Estimated by a model fitted to DFT

- orthorhombic CaSO4 (100) deposited on tetragonal LuVO4 (100): ML-r2SCAN+rVV10 work of separation 1.25 J/m²
- cubic Mo3Ge (111) deposited on orthorhombic PtGe (011): ML-r2SCAN+rVV10 work of separation 3.58 J/m²
- hexagonal CdSe (11-20) deposited on pyrochlore Gd2Ti2O7 (100): ML-r2SCAN+rVV10 work of separation 0.64 J/m²
- tetragonal Nb3Si2 (100) deposited on rhombohedral RbDyO2 (0001): ML-r2SCAN+rVV10 (remark: this method failed a lab check: work of separation) work of separation 0.44 J/m²